BaB5O7N [P2] | ML-r2SCAN meta-GGA | mean lattice thermal conductivity with one isotope of each element at 300 K by the Boltzmann equation in r2SCAN: 6.3 W/(m K)
KBeAlAs2 [I-4m2], temperature: 300 | ML-r2SCAN+rVV10 | mean lattice thermal conductivity with one isotope of each element at 300 K by the Boltzmann equation in r2SCAN: 4.9 W/(m K)
ZrMnTe4 [P2/c], temperature: 300 | ML-r2SCAN+rVV10 | mean lattice thermal conductivity with one isotope of each element at 300 K by the Boltzmann equation in r2SCAN: 2.04 W/(m K)
HgMoAs2Se2 [P3m1], 300 K | ML-r2SCAN meta-GGA | isotopically pure lattice thermal conductivity: 4.8 W/(m K)
RbTl3Zn6S8 [I-4], 300 K | ML-r2SCAN meta-GGA | isotopically pure lattice thermal conductivity: 0.61 W/(m K)
Be2SnTiP4 [I-4] | ML-r2SCAN meta-GGA | mean lattice thermal conductivity with one isotope of each element at 300 K by the Boltzmann equation in r2SCAN: 31.1 W/(m K)
LiAlSi5C4 [P-1], at 300 K | ML-r2SCAN meta-GGA | isotopically pure lattice thermal conductivity: 25.1 W/(m K)
Ce(HCO2)3 [R3m], 300 K | ML-r2SCAN+U | isotopically pure lattice thermal conductivity: 2.14 W/(m K)
Au2In2SeS3 [C2] | ML-r2SCAN meta-GGA | mean lattice thermal conductivity with one isotope of each element at 300 K by the Boltzmann equation in r2SCAN: 2.03 W/(m K)
K3Cu3Ta2Se8 [C2/c] | ML-r2SCAN meta-GGA | mean lattice thermal conductivity with one isotope of each element at 300 K by the Boltzmann equation in r2SCAN: 0.49 W/(m K)
Rb2UMoSb2O12 [Pmc21], temperature: 300 | ML-r2SCAN meta-GGA | mean lattice thermal conductivity with one isotope of each element at 300 K by the Boltzmann equation in r2SCAN: 1.26 W/(m K)
Cu5ScS4 [Immm] | ML-r2SCAN meta-GGA | mean lattice thermal conductivity with one isotope of each element at 300 K by the Boltzmann equation in r2SCAN: 1.13 W/(m K)
Ca2HgTe3 [Imm2], temperature: 300 | ML-r2SCAN meta-GGA | mean lattice thermal conductivity with one isotope of each element at 300 K by the Boltzmann equation in r2SCAN: 0.74 W/(m K)
Tb2YAlS6 [P21/c], 300 K | ML-r2SCAN meta-GGA | isotopically pure lattice thermal conductivity: 1.88 W/(m K)
ordered CdTe0.75Se0.25 [R3m], 300 K | ML-r2SCAN+rVV10 | isotopically pure lattice thermal conductivity: 3.4 W/(m K)
BaPdO3 [P63cm], 300 K | ML-r2SCAN meta-GGA | isotopically pure lattice thermal conductivity: 11.8 W/(m K)